Predictions of a model fitted to DFT (not simulated directly)

* FrK4F5 (C2/m): ML-HSE estimated band gap 7.44 eV
* cubic YZn(111)/cubic Mg2Sn(111) Schottky contact: ML-r2SCAN+rVV10 with HSE06 band edges (remark: this method failed a lab check) electron barrier -0.03 eV
* non-crystalline TeSiOx (Te:Si = 77:23): ML-r²SCAN (remark: a learned potential made the glass) static dielectric constant 16.7
* VAg2Se4 (2L): ML-r2SCAN+rVV10 (remark: this method failed a lab check) work of separation 0.334 J/m²
* monoclinic Sr2FeO3Cl (P2_1/m): ML-r2SCAN+U and HSE06 electronic permittivity 3.68
* tetragonal MgSrAg2Te2F2 (P4mm), F-site vacancy: ML-DD-RSH-CAM (remark: further charges may be stable) transition level above valence band (0/-1) 2.44 eV
* cubic Sn5N3F3 (F-43m), neutral N-site vacancy, N-rich limit: ML-r²SCAN formation energy 1.60 eV
* rhombohedral BiAlO3 (R3c), (11-20) surface plane, from the bulk band edges: ML-r²SCAN ionization energy 6.72 eV